Estimated by a model fitted to DFT

Crystal & Symmetry & System & Method & Result \\
\hline
ferroelectric orthorhombic HfO2 & - & Na atom at an interstitial site beside Ag on the Hf site & surrogate HSE06 & binding energy for Ag_Hf(0) + Na_i(+1) → Ag_Hf–Na_i(+1) 0.5 eV \\
wurtzite AlN & - & Mg on Al's site next to interstitial Fe & estimated HSE06 & binding energy of the +1 complex 1.54 eV \\
wurtzite BeO & - & nickel interstitial beside a copper interstitial & ML-predicted HSE06 & fixed-charge binding energy (q = +2) -0.41 eV \\
β-Si3N4 & - & selenium at a nitrogen site next to tin at a silicon site & estimated HSE06 & energy gain upon Se_N(+1) + Sn_Si(-2) → Se_N–Sn_Si(-1) 2.06 eV \\
monoclinic ZrO2 & - & O_Zr-Sc_Zr pair & ML-HSE06 & neutral binding energy 1.38 eV \\
cubic Sc2O3 & Ia-3 & Zn on Sc's site next to Zr on Sc's site & ML-HSE06 & binding energy (positive if they attract) (Zn_Sc(0) + Zr_Sc(+1) → Zn_Sc–Zr_Sc(+1)) 0.19 eV \\
2H-WSe2 & P63/mmc & Nb_W substitution beside Ga replacing a W atom & ML-predicted HSE06 & binding energy with pair and constituents neutral 0.51 eV \\
4H-SiC & - & Cd at a Si site next to F replacing a C atom & ML-predicted HSE06 & binding energy for Cd_Si(-1) + F_C(+3) → Cd_Si–F_C(+2) 3.08 eV \\
c-BN & - & nearest-neighbor pair of a magnesium atom occupying a boron site and calcium replacing a boron atom & ML-predicted HSE06 & charge-conserving binding energy for Ca_B(+1) + Mg_B(+1) → Ca_B–Mg_B(+2) 1.43 eV \\
α-Al2O3 & - & complex of C at an O site and S substituting for O & ML-estimated HSE06 & fixed-charge binding energy for C_O(+3) + S_O(0) → C_O–S_O(+3) 1.52 eV \\
silicon & - & single O interstitial directly beside an interstitial Na atom & ML-estimated HSE06 & binding energy of the neutral pair 0.35 eV \\
wurtzite GaN & P63mc & complex of a Li interstitial and a Mn interstitial & ML-HSE06 & equilibrium binding energy at the valence band's top -1.13 eV \\